| Crystal | Method | Remark | Effective workfunction Φ<sub>eff</sub> [eV] |
|---|---|---|---|
| Au<sub>3</sub>Al/ZrO<sub>2</sub> interface | ML-r2SCAN | a learned potential made the glass; this method failed a lab check | 4.16 |
| RuW/Al<sub>2</sub>O<sub>3</sub> interface | ML-r2SCAN | a learned potential made the glass; this method failed a lab check | 4.25 |
| crystalline MoNbC2 on amorphous HfSiO4 | ML-r2SCAN | a learned potential made the glass; this method failed a lab check | 4.51 |
| crystalline WTcN<sub>2</sub>/HfO<sub>2</sub> interface | ML-r2SCAN | a learned potential made the glass; this method failed a lab check | 4.50 |
| crystalline WGaN<sub>2</sub>/ZrO<sub>2</sub> interface | ML-r2SCAN | a learned potential made the glass; this method failed a lab check | 4.07 |
| crystalline Al<sub>3</sub>Tc/Al<sub>2</sub>O<sub>3</sub> interface, with 7 O/nm² at the interface | ML-r2SCAN | a learned potential made the glass; this method failed a lab check | 3.61 |
| crystalline NbZrN2 on amorphous ZrO2 | ML-r2SCAN | a learned potential made the glass; this method failed a lab check | 3.52 |
| BiCu/ZrO<sub>2</sub> interface | ML-r2SCAN | a learned potential made the glass; this method failed a lab check | 4.39 |
| Ni<sub>3</sub>Ti/HfO<sub>2</sub> interface | ML-r2SCAN | a learned potential made the glass; this method failed a lab check | 4.06 |
| Sb<sub>3</sub>Tl/ZrO<sub>2</sub> interface | ML-r2SCAN | a learned potential made the glass; this method failed a lab check | 4.34 |
| Co<sub>3</sub>Fe/Al<sub>2</sub>O<sub>3</sub> interface | ML-r2SCAN | a learned potential made the glass; this method failed a lab check | 4.43 |
| largely disordered HfPb/HfO<sub>2</sub> interface | ML-r2SCAN | a learned potential made the glass; this method failed a lab check | 3.54 |
| crystalline Mg<sub>3</sub>Hf/ZrO<sub>2</sub> interface | ML-r2SCAN | a learned potential made the glass; this method failed a lab check | 3.49 |
| BaIn/SiO<sub>2</sub> interface | ML-r2SCAN | a learned potential made the glass; this method failed a lab check | 2.82 |
| Hf3Tl on amorphous Al2O3 | ML-r2SCAN | a learned potential made the glass; this method failed a lab check | 3.76 |